Machine-learned estimates follow: all values approximate what the named method would give, and none is a calculation or measurement. Some random noise has been added.

Using ML-estimated r2SCAN, we find that the segregation energy (final minus initial energy as the dopant leaves the semiconductor interior for the best interface site) for a single C atom replacing Ge at the interface of Ge(110) with an overlayer of TaSi2 (remark: an idealized interface) is about -1.0 eV.
With the ML-estimated r2SCAN functional, the segregation energy (minimum dopant energy over interface sites minus its energy within the semiconductor) for Se on the Si sublattice where Ca5Ge3 (relaxed from COD 1525750) meets Si(110) (remark: an idealized interface) works out to about -2.8 eV.
For an interstitial Ni atom at the junction of MoN and Si(001) (remark: an idealized interface), the best-site segregation energy (interface minus semiconductor interior) at the ML-estimated r2SCAN level of theory is -0.6 eV.
Modelling Zr at an interstitial site at the interface that Si(111) forms with BaGe (remark: an idealized interface) with ML-estimated r2SCAN, one finds that the interface segregation energy (lowest-energy interface site minus semiconductor bulk site) is about -0.9 eV.
The ML-estimated r2SCAN number for the minimum segregation energy (interface minus semiconductor interior, at the most favourable site) of Sb occupying one Si site located at the Si(001)/amorphous Zr0.7La0.3O1.85 boundary (remark: an idealized interface; a learned potential made the glass) is -0.6 eV.
Within the ML-estimated r2SCAN approximation, the interface segregation energy (referenced to the dopant inside the semiconductor, negative if the best interface site attracts it) for the C_Ge substitutional defect at the plane of contact between Ag and Ge(110) (remark: an idealized interface) takes the value about 0.05 eV.
If ML-estimated r2SCAN is used for an interface between WSi2 and Ge(110) containing one Mn atom in an interstitial position (remark: an idealized interface), the resulting segregation energy (minimum dopant energy over interface sites minus its energy within the semiconductor) is -3.1 eV.
